Estimated by a model fitted to DFT

| crystal | case | method | reaction energy gain for v_Hf(-4) + Cu_i(+1) → v_Hf–Cu_i(-3) [eV] |
|---|---|---|---|
| monoclinic HfO2 | complex of a Hf vacancy and a Cu_i interstitial | surrogate HSE06 | 3.21 |